Machine-learning estimates, not calculations

- polar orthorhombic HfO2, substitutional As on the Hf sublattice paired with a B_Hf substitution: estimated HSE06 binding energy associated with As_Hf(+1) + B_Hf(-1) → As_Hf–B_Hf(0) 0.91 eV
- diamond cubic Si in Fd-3m, nearest-neighbor pair of an extra, interstitial K atom and a N_Si substitution: estimated HSE06 binding energy with the Fermi level at the valence band's top -0.04 eV
- β-Ga2O3 in C2/m, B atom occupying a Ga site paired with a N_O substitution: ML-predicted HSE06 binding energy, neutral complex from neutral partners 0.2 eV
- monoclinic ZrO2 in P21/c, Ti at a site normally held by Zr and a single Ti atom replacing Zr side by side: ML-predicted HSE06 binding energy of the -1 complex 0.14 eV